Surrogate-model predictions

diamond cubic Si (space group Fd-3m), one S atom in place of a host Si atom directly beside the O-on-Si substitution by ML-HSE06 → energy gain upon O_Si(0) + S_Si(0) → O_Si–S_Si(0) 2.82 eV
HfZrO4 (space group Pc), extra K atom between lattice sites directly beside Al at a site normally held by Hf, an ordered alloy by ML-predicted HSE06 → binding energy (positive if they attract) (Al_Hf(-1) + K_i(+1) → Al_Hf–K_i(0)) 0.86 eV